Surrogate-model predictions

{"compound": "3C-SiC", "space_group": "F-43m", "system": "C monovacancy in the first coordination shell of one Cl atom in place of a host C atom", "method": "ML-estimated HSE06", "remark": "shallow levels aren't counted", "transition level for +2/+1 relative to the VBM [eV]": 1.45}
{"compound": "monoclinic HfO2", "system": "W on the Hf sublattice and P substituting for Hf side by side", "method": "ML-estimated HSE06", "fixed-charge binding energy for P_Hf(+1) + W_Hf(0) → P_Hf–W_Hf(+1) [eV]": 0.21}